# Approximate values from a learned model for known or invented materials

Task: estimate the ML-HSE06 on a learned potential's paths result for vacancy-mediated silver self-diffusion in Ge4H12AgNSe5 (Cc) (ion charge: 1, path: the easiest).
Answer: migration energy 0.38 eV

Q: What does ML-HSE06 with spin–orbit coupling give for the Cd0.5Zn0.5Se/InSb0.1875As0.8125 heterojunction on a (001) InP substrate (remark: this method failed a lab check)?
A: The conduction band offset (InAs0.8125Sb0.1875 relative to Zn0.5Cd0.5Se) is -0.41 eV.

Q: What does ML-r2SCAN+rVV10 give for the Ga–Hg antisite pair in Hg2GaBi (I-42d) (charge: 0)?
A: The E_f (close antisite pair) is 0.10 eV.

Q: What does ML-r2SCAN+rVV10 give for the interface between La (111) and WSi2 (001) (remark: this method failed a lab check)?
A: The interfacial work of separation is 3.32 J/m^2.

Task: estimate the ML-PBEsol with spin–orbit coupling result for ScFe2Ge2 (I4/mmm).
Answer: electron-phonon resistivity at 300 K 27.0 uOhm cm

Task: estimate the ML-HSE06 hybrid DFT result for BaMgTi2O6 (P1).
Answer: estimated band gap Eg 4.50 eV

Q: What does ML-r2SCAN meta-GGA give for KCa2Rh4 (I4/mmm)?
A: The shear modulus G is 26.0 GPa.

Q: What does ML-r2SCAN meta-GGA give for a Sc3RuC4/Si (111) Schottky contact?
A: The energy per unit interface area is 0.26 J/m^2.

Q: What does ML-r2SCAN meta-GGA give for Ca2NiB (P-6m2)?
A: The shear modulus G is 14.8 GPa.

Q: What does ML-r2SCAN meta-GGA give for a Mo3Ga/SiGe (110) Schottky contact?
A: The energy per unit interface area is 1.21 J/m^2.

Task: estimate the ML-r2SCAN with HSE06 band edges result for a MgAg/4H-SiC (0001) Schottky contact (remark: this method failed a lab check).
Answer: Schottky barrier to the conduction band 1.43 eV

Q: What does ML-r2SCAN meta-GGA give for amorphous SiO2/HfO2 with a mixed-oxide dipole layer (50% Nb, 50% Pr) (remark: a learned potential made the glass; this method failed a lab check; the HfO2 is largely crystalline)?
A: The Vth change is -0.338 V.

Task: estimate the ML-r2SCAN with HSE06 band edges result for Ge vacancy in TiGeO4 (Cmmm) (remark: further charges may be stable).
Answer: ε(0/-) − Ev 0.89 eV

Q: What does ML-r2SCAN meta-GGA give for Pa3Co24Ge5B6 (P-6m2)?
A: The estimated band gap Eg is 0.00 eV.

Q: What does ML-r2SCAN meta-GGA give for Ta4MgIrCu2 (P1)?
A: The plasma energy ħω_p is 3.11 eV.

Q: What does ML-r2SCAN meta-GGA give for Ag2MgGeSe2S2 (Fmm2)?
A: The εs is 9.2.

Q: What does ML-r2SCAN+rVV10 give for ZrCoGe (Pnma)?
A: The shear modulus G is 92 GPa.

Q: What does ML-r2SCAN+rVV10 with HSE06 band edges give for I-42d ZnSiAs2(110) on F-43m AlP(110)?
A: The valence band offset (ZnSiAs2 relative to AlP) is 1.04 eV.

Task: estimate the ML-r2SCAN meta-GGA result for Ta3Ir2PtAl2Sb (P-4m2).
Answer: estimated band gap Eg 0.72 eV

Task: estimate the ML-r2SCAN with HSE06's shift result for amorphous zirconium lanthanum oxide (La/(Zr+La) = 0.43) (remark: a learned potential made the glass; this method failed a lab check).
Answer: estimated Tauc gap energy ET 5.20 eV

Task: estimate the ML-r2SCAN+rVV10 result for Ba3GaAs3 (Pnma).
Answer: electron effective mass 0.48 m_0

Task: estimate the ML-r2SCAN+rVV10 result for Ni2Sb2Se5 (Cm).
Answer: estimated band gap Eg 0.00 eV

Task: estimate the ML-r2SCAN meta-GGA result for the (1 0 0) facet of SrZn(CN2)2 (C2221).
Answer: E_vac − E_VBM 5.46 eV

Q: What does ML-RPBE give for the (001) surface of Mg4YTe7 (Cm)?
A: The ΔE_ads(OH) at the RPBE level is -0.07 eV.

Task: estimate the ML-r2SCAN+rVV10 with HSE06 band edges result for ZrSi2 (001)/MgSc2S4 (110) (remark: this method failed a lab check).
Answer: Schottky barrier to the conduction band 0.32 eV

Q: What does an ML model of a dielectric-dependent hybrid with spin–orbit coupling give for the PbTiO3/LaScO3 heterojunction on a (001) BiAl0.5Sc0.5O3 substrate (remark: this method failed a lab check)?
A: The conduction band offset (LaScO3 relative to PbTiO3) is 2.74 eV.

Task: estimate the ML-r2SCAN+rVV10 result for the interface between CuPd (110) and N-terminated tungsten carbide-structured TaN (10−12) (remark: this method failed a lab check).
Answer: interfacial work of separation 2.15 J/m^2

Task: estimate the ML-r2SCAN+rVV10 result for HgCdAs4 (F222).
Answer: plasma energy ħω_p 0.86 eV

Task: estimate the ML-r2SCAN+U result for Mg2FeGdO6 (P21/m).
Answer: mh* 2.74 m_0

Task: estimate the ML-r2SCAN with HSE06 band edges result for ScP on 3C-SiC(110) (remark: this method failed a lab check).
Answer: Schottky barrier to the conduction band 0.55 eV

Task: estimate the ML-r2SCAN+rVV10 result for FrCs3Y2Ag2Br12 (Cm).
Answer: mh* 1.66 m_0

Q: What does ML-r2SCAN meta-GGA give for the (3-2-12) facet of Sr7Nb(BO3)6 (R-3) (from the bulk band edges)?
A: The E_vac − E_VBM is 3.06 eV.